Approximate values from a learned model for known or invented materials

KLiReF6(0001) surface (space group P-31c); ML-r2SCAN meta-GGA; surface energy: 0.3 J/m2
MnIr on a ZrO2 substrate; ML-r2SCAN meta-GGA (remark: a learned potential made the glass; this method failed a lab check); effective work function: 4.6 eV
BiAsPdRu (space group P4/mmm); ML-r2SCAN meta-GGA; phonon-limited resistivity at 300 K: 25 μΩ cm
Y10Ti2MnAl4Os (space group P4mm); ML-r2SCAN meta-GGA; estimated band gap: 0.0 eV
ScPd9Bi2 (space group P4/mmm); ML-r2SCAN meta-GGA; estimated band gap: 0.0 eV
CrIn4AgS8 (space group Pmn21), (110) surface, from the bulk band edges; ML-r2SCAN meta-GGA; ionization energy: 6.0 eV
Ba5Ag2P(110) surface (space group C2/c); an ML model of the study of adsorption in HSE06 (starting from r2SCAN+rVV10's structures); adsorption energy of O by HSE06: -2.2 eV
N-terminated MoN (11−20) with a TiN (001) overlayer; ML-r2SCAN+rVV10 (remark: this method failed a lab check); work of separation: 1.5 J/m²